Estimated by a model fitted to DFT

Task: estimate the estimated HSE result for the complex formed by Ag on the Si site and vanadium in an interstitial position in 3C-carborundum (remark: shallow levels aren't counted).
Answer: transition level above valence band (0/-1) 1.69 eV

Task: estimate the surrogate HSE result for the complex formed by As on the Zr site and C on the Zr site (As_Zr–C_Zr) in HfZrO4 (hafnium zirconate) (Pc) (alloy with ordered site occupancy) (remark: shallow levels aren't counted).
Answer: transition level above valence band (+3/+2) 0.68 eV

Task: estimate the ML-HSE result for the complex formed by P on the O site and F in an interstitial position (P_O–F_i) in alpha-aluminum(III) oxide (remark: shallow levels aren't counted).
Answer: transition level above valence band (0/-1) 3.99 eV

Task: estimate the surrogate HSE result for the complex formed by F on the As site and Na in an interstitial position (F_As–Na_i) in zinc-blende gallium monoarsenide (remark: shallow levels aren't counted).
Answer: transition level above valence band (+1/-1) 0.91 eV

Task: estimate the ML-HSE result for the complex formed by a substitutional vanadium dopant and interstitial Si in elemental silicon-I (remark: shallow levels aren't counted).
Answer: transition level above valence band (+1/-1) 0.84 eV

Task: estimate the surrogate HSE result for the complex formed by a missing O atom and Co in an interstitial position (v_O–Co_i) in rutile germanium(IV) oxide (remark: shallow levels aren't counted).
Answer: transition level above valence band (+4/+3) 1.26 eV

Q: What does surrogate HSE give for the complex formed by In on the Si site and vanadium in an interstitial position in HfSiO4 (hafnium(IV) silicate) (I41/amd) (remark: shallow levels aren't counted)?
A: The transition level above valence band (-1/-2) is 6.24 eV.

Q: What does estimated HSE give for the complex formed by B on the Be site and N on the O site (B_Be–N_O) in wurtzite beryllium monoxide (P63mc) (remark: shallow levels aren't counted)?
A: The transition level above valence band (0/-2) is 8.28 eV.

Q: What does ML-estimated HSE give for the complex formed by B on the Hf site and Y on the Hf site (B_Hf–Y_Hf) in m-hafnium(IV) oxide (remark: shallow levels aren't counted)?
A: The transition level above valence band (-2/-3) is 5.57 eV.

Task: estimate the ML-predicted HSE result for the complex formed by In on the Zr site and Sb on the Zr site (In_Zr–Sb_Zr) in monoclinic zirconium(IV) oxide (P21/c) (remark: shallow levels aren't counted).
Answer: transition level above valence band (+1/0) 0.44 eV

Task: estimate the ML-HSE result for Si on C's site next to interstitial Be in C (Fd-3m) (remark: shallow levels aren't counted).
Answer: transition level above valence band (+1/0) 3.26 eV

Task: estimate the ML-estimated HSE result for the complex formed by B on the Si site and P on the O site (B_Si–P_O) in low quartz (silicon(IV) oxide) (remark: shallow levels aren't counted).
Answer: transition level above valence band (+4/+2) 0.67 eV